* InAlP (In fraction 0.875)/AlAsP (P fraction 0.0625), coherently strained to (001)-oriented InP: ML-HSE06 with spin–orbit coupling (remark: this method failed a lab check) electron barrier from the first layer into the second 0.1 eV
* InP/Al₀.₆₂₅Ga₀.₃₇₅As₀.₆₈₇₅P₀.₃₁₂₅, coherently strained to (001)-oriented GaAs: ML-HSE06 with spin–orbit coupling (remark: this method failed a lab check) electron barrier from the first layer into the second 0.3 eV
* GaSb/Zn₀.₅Cd₀.₅S₀.₁₂₅Se₀.₁₂₅Te₀.₇₅, coherently strained to (110)-oriented GaSb: ML-HSE06 with spin–orbit coupling (remark: this method failed a lab check) electron barrier from the first layer into the second 0.0 eV
* AlAsSb (Sb fraction 0.75)/In₀.₅Al₀.₃₇₅Ga₀.₁₂₅P, coherently strained to (001)-oriented In₀.₃₁₂₅Ga₀.₆₈₇₅P: ML-HSE06 with spin–orbit coupling (remark: this method failed a lab check) electron barrier from the first layer into the second 0.3 eV
* Zn0.6875Cd0.3125Se/Zn0.125Mg0.875S0.3125Se0.6875 on MgS0.6875Se0.3125(110): ML-HSE06 with spin–orbit coupling (remark: this method failed a lab check) electron barrier from the first layer into the second 0.7 eV
* AlSb/AlAsSb (Sb fraction 0.0625), coherently strained to (001)-oriented GaSb: ML-HSE06 with spin–orbit coupling (remark: this method failed a lab check) electron barrier from the first layer into the second -0.6 eV
* ZnCdSe (Zn fraction 0.5)/AlGaSb (Al fraction 0.375), coherently strained to (001)-oriented InP: ML-HSE06 with spin–orbit coupling (remark: this method failed a lab check) electron barrier from the first layer into the second 0.8 eV
* ZnMgSe (Zn fraction 0.5)/MgSSe (Se fraction 0.75), coherently strained to (001)-oriented ZnSe: ML-HSE06 with spin–orbit coupling (remark: this method failed a lab check) electron barrier from the first layer into the second 0.2 eV
* In₀.₁₂₅Ga₀.₈₇₅As₀.₀₆₂₅P₀.₉₃₇₅/InGaP (In fraction 0.4375), coherently strained to (001)-oriented GaP: ML-HSE06 with spin–orbit coupling (remark: this method failed a lab check) electron barrier from the first layer into the second -0.1 eV
* SiGe (Ge fraction 0.3125)/SiGe (Ge fraction 0.25), coherently strained to (001)-oriented Si₀.₈₁₂₅Ge₀.₁₈₇₅: ML-HSE06 with spin–orbit coupling (remark: this method failed a lab check) electron barrier from the first layer into the second 0.0 eV
* Al₀.₈₇₅Ga₀.₁₂₅P₀.₈₁₂₅Sb₀.₁₈₇₅/In₀.₁₂₅Al₀.₀₆₂₅Ga₀.₈₁₂₅As₀.₇₅P₀.₂₅, coherently strained to (110)-oriented InP: ML-HSE06 with spin–orbit coupling (remark: this method failed a lab check) electron barrier from the first layer into the second -0.3 eV
* In₀.₄₃₇₅Al₀.₃₁₂₅Ga₀.₂₅As/InGaAs (In fraction 0.5), coherently strained to (001)-oriented GaAs: ML-HSE06 with spin–orbit coupling (remark: this method failed a lab check) electron barrier from the first layer into the second -0.3 eV